intermetallic Ca₃MgAg₄ [P4/mmm, #123] was studied in ML-r²SCAN, where its energy of formation equals -0.23 eV/atom.
the bismuth copper oxide BiCuO₂ [P2₁/m, #11] was studied in ML-HSE06+D3, where its energy of formation equals -0.92 eV/atom.
Within ML-r²SCAN, intermetallic TiNbVGa [P4/mmm, #123] is found to have an energy of formation of -0.27 eV/atom.
Within ML-r2SCAN+rVV10, TaSeF₃ [Aem2, #39] is found to have an energy of formation of -2.77 eV/atom.
Within ML-r2SCAN+U, Ca6Cu11F34 [P-1] is found to have an energy of formation of -2.71 eV/atom.
Within ML-r²SCAN, the gallium rhodium selenide Ga₃RhSe₆ [R3, #146] is found to have an energy of formation of -0.54 eV/atom.
Y3N [Pm-3m] was studied in ML-r²SCAN, where its energy of formation equals -0.82 eV/atom.
Within ML-r2SCAN+U, Y₉Lu₃TiCu₃O₂₄ [P2₁/m, #11] is found to have an energy of formation of -3.33 eV/atom.
Cr₂O₅ (dichromium pentoxide) [C2/c, #15] was studied in ML-r2SCAN+U, where its energy of formation equals -1.69 eV/atom.
Cu2BiO6 [P21/m] was studied in ML-r²SCAN, where its energy of formation equals -0.53 eV/atom.
the potassium lithium nickel telluride K₂Li₆NiTe₅ [Cm, #8] was studied in ML-r²SCAN, where its energy of formation equals -0.99 eV/atom.
Within ML-r²SCAN, KEuSiSe₄ [P2₁, #4] is found to have an energy of formation of -1.32 eV/atom.
Within ML-PBEsol, NaTi3Mn2MgAlBi [I-4m2] is found to have an energy of formation of -0.13 eV/atom.
Sn4As2RuRh2 [P1] was studied in ML-r2SCAN+rVV10, where its energy of formation equals -0.34 eV/atom.
HfZr7C8 [Cm] was studied in ML-r2SCAN+rVV10, where its energy of formation equals -1.02 eV/atom.
C₁₈H₃₄Cl₄O₆ [P-1, #2] was studied in ML-r2SCAN+rVV10, where its energy of formation equals -0.35 eV/atom.